Learned estimates of DFT results for materials that may not exist.

Task: estimate the ML-HSE06 with spin–orbit coupling result for the InxAl1−xAs (x = 0.0625)/aluminum arsenide interface, strained to InP (001).
Answer: estimated bandgap of In0.0625Al0.9375As 1.68 eV

Q: What does ML-HSE06 with spin–orbit coupling give for the GaAs1−xSbx (x = 0.8125)/AlAs1−xSbx (x = 0.4375) interface, strained to In0.375Al0.625As (001)?
A: The estimated bandgap of GaAs0.1875Sb0.8125 is 0.66 eV.

Task: estimate the ML-HSE06 with spin–orbit coupling result for the InxGa1−xAs (x = 0.5)/ZnxCd1−xS (x = 0.375) interface, strained to GaAs (001).
Answer: estimated bandgap of In0.5Ga0.5As 0.77 eV

Task: estimate the ML-HSE06 with spin–orbit coupling result for Al0.0625Ga0.9375N/In0.125Al0.4375Ga0.4375N on GaN(0001).
Answer: estimated bandgap of Al0.0625Ga0.9375N 3.36 eV

Task: estimate the ML-HSE06 with spin–orbit coupling result for the GaAs0.4375P0.375Sb0.1875/germanium interface, strained to Ge (110).
Answer: estimated bandgap of GaAs0.4375P0.375Sb0.1875 1.39 eV

Task: estimate the ML-HSE06 with spin–orbit coupling result for the Si1−xSnx (x = 0.125)/Si1−xGex (x = 0.9375) interface, strained to Ge (001).
Answer: estimated bandgap of Si0.875Sn0.125 0.62 eV

Q: What does ML-HSE06 with spin–orbit coupling give for the GaAs1−xSbx (x = 0.3125)/indium arsenide interface, strained to GaSb (001)?
A: The estimated bandgap of GaAs0.6875Sb0.3125 is 0.239 eV.

Task: estimate the ML-HSE06 with spin–orbit coupling result for the AlAs1−xSbx (x = 0.125)/In0.1875Al0.8125As0.625P0.375 interface, strained to AlP0.625Sb0.375 (001).
Answer: estimated bandgap of AlAs0.875Sb0.125 1.73 eV

Task: estimate the ML-HSE06 with spin–orbit coupling result for the InxAl1−xN (x = 0.0625)/InxAl1−xN (x = 0.1875) interface, strained to AlN (0001).
Answer: estimated bandgap of In0.0625Al0.9375N 4.90 eV

Q: What does ML-HSE06 with spin–orbit coupling give for the ZnxMg1−xSe (x = 0.75)/AlAs1−xSbx (x = 0.5) interface, strained to ZnTe (001)?
A: The estimated bandgap of Zn0.75Mg0.25Se is 1.82 eV.

Q: What does ML-HSE06 with spin–orbit coupling give for the AlP1−xSbx (x = 0.25)/InxGa1−xP (x = 0.25) interface, strained to GaAs (001)?
A: The estimated bandgap of AlP0.75Sb0.25 is 1.50 eV.

Task: estimate the ML-HSE06 with spin–orbit coupling result for the cadmium selenide/Zn0.375Cd0.25Mg0.375Se interface, strained to Zn0.75Mg0.25Te (110).
Answer: estimated bandgap of CdSe 1.33 eV

Q: What does ML-HSE06 with spin–orbit coupling give for Ge/Si0.84375Ge0.15625 on Si0.375Ge0.625(001)?
A: The estimated bandgap of Ge is 0.71 eV.

Task: estimate the ML-HSE06 with spin–orbit coupling result for the GaAs1−xSbx (x = 0.4375)/In0.5625Al0.4375As0.4375P0.5625 interface, strained to GaAs (001).
Answer: estimated bandgap of GaAs0.5625Sb0.4375 0.86 eV

Task: estimate the ML-HSE06 with spin–orbit coupling result for In0.8125Al0.1875Sb/In0.75Ga0.25Sb on In0.875Al0.125Sb(001).
Answer: estimated bandgap of In0.8125Al0.1875Sb 0.343 eV

Task: estimate the ML-HSE06 with spin–orbit coupling result for the In0.625Ga0.375As0.125P0.875/AlxGa1−xAs (x = 0.0625) interface, strained to In0.8125Al0.1875P (001).
Answer: estimated bandgap of In0.625Ga0.375As0.125P0.875 1.41 eV

Task: estimate the ML-HSE06 with spin–orbit coupling result for the InxGa1−xP (x = 0.25)/In0.5Al0.125Ga0.375P interface, strained to AlAs (001).
Answer: estimated bandgap of In0.25Ga0.75P 1.88 eV

Q: What does ML-HSE06 with spin–orbit coupling give for In0.125Ga0.875As0.1875Sb0.8125/MgSe0.5Te0.5 on GaSb(001)?
A: The estimated bandgap of In0.125Ga0.875As0.1875Sb0.8125 is 0.356 eV.

Q: What does ML-HSE06 with spin–orbit coupling give for the In0.1875Al0.125Ga0.6875As/Zn0.9375Mg0.0625S0.3125Se0.6875 interface, strained to GaAs (001)?
A: The estimated bandgap of In0.1875Al0.125Ga0.6875As is 1.23 eV.

Task: estimate the ML-HSE06 with spin–orbit coupling result for the InAs1−xPx (x = 0.625)/InAs1−xPx (x = 0.875) interface, strained to In0.9375Ga0.0625As (110).
Answer: estimated bandgap of InAs0.375P0.625 0.73 eV

Task: estimate the ML-HSE06 with spin–orbit coupling result for the In0.0625Al0.8125Ga0.125N/gallium nitride interface, strained to GaN (0001).
Answer: estimated bandgap of In0.0625Al0.8125Ga0.125N 4.50 eV

Task: estimate the ML-HSE06 with spin–orbit coupling result for the In0.4375Ga0.5625As0.3125Sb0.6875/HgxZn1−xTe (x = 0.0625) interface, strained to GaSb (001).
Answer: estimated bandgap of In0.4375Ga0.5625As0.3125Sb0.6875 0.260 eV

Q: What does ML-HSE06 with spin–orbit coupling give for the AlAs1−xPx (x = 0.3125)/InxGa1−xP (x = 0.5) interface, strained to GaAs (001)?
A: The estimated bandgap of AlAs0.6875P0.3125 is 1.93 eV.

Task: estimate the ML-HSE06 with spin–orbit coupling result for the In0.375Al0.1875Ga0.4375Sb/AlAs1−xSbx (x = 0.625) interface, strained to InP (001).
Answer: estimated bandgap of In0.375Al0.1875Ga0.4375Sb 0.533 eV